Machine-learned estimates follow: all values approximate what the named method would give, and none is a calculation or measurement. Some random noise has been added.

We report the ML-predicted HSE06 neutral complex binding energy for the Bi_O substitutional defect as a nearest neighbour of an interstitial Cu atom in α-quartz SiO2 as 3.29 eV.
For one Ag atom in an interstitial position and the Cl_i defect side by side in ZrSiO4 (I41/amd), ML-predicted HSE06 gives the neutral-pair binding energy as 4.8 eV.
In the ML-predicted HSE06 description of the O adatom next to an extra Ti atom on the monolayer in monolayer WS2, the neutral-pair binding energy is 4.4 eV.
Within ML-predicted HSE06, the defect-pair binding energy (all species neutral, positive for attraction) for one As atom in place of a host C atom in the first coordination shell of the Ag_i defect in C (Fd-3m) comes to 1.7 eV.
Applied to the nearest-neighbour pair of Sb at a site normally held by N and one Fe atom in place of a host B atom in BN (P63/mmc), ML-predicted HSE06 gives the neutral-pair binding energy as 3.6 eV.
